Bi1 Rb1 S2 in #166 was studied in ML-r2SCAN+rVV10, where its m_h* (ab plane) equals 1.28 m0.
B3 Ba3 O9 V1 in #9 (300 K) was studied in ML-r2SCAN+U, where its percentage contribution of four-phonon processes to the scattering of heat-carrying phonons equals 7.7.
C6H15BrN3NaS3 in #159 was studied in ML-r2SCAN+rVV10 and r2SCAN, where its polaron effective mass m*_p (electron) equals 2.00 m0.
Within ML-hybrid DFT (HSE06), Al2 Ca1 O8 Ti2 in #147 is found to have a predicted minimum direct band gap of 6.27 eV.